At the ML-DFT (r2SCAN) level, the VIr3/InAlAs2(001) interface shows a γ_int of 1.2 J m-2. According to ML-DFT (r2SCAN), SnGeSe4 (space group Pna2_1) (remark: without LO-TO splitting) has a top zone-centre optical mode of 302 1/cm.